Calculated results with some random noise added

We ran approximate HSE06 hybrid DFT on the (N_O + S_O) complex in monoclinic hafnia (space group P2₁/c) (remark: a level of N_O–S_O may be missing) and found that its binding energy (positive if they attract) (N_O(-1) + S_O(0) → N_O–S_O(-1)) is 0.14 eV.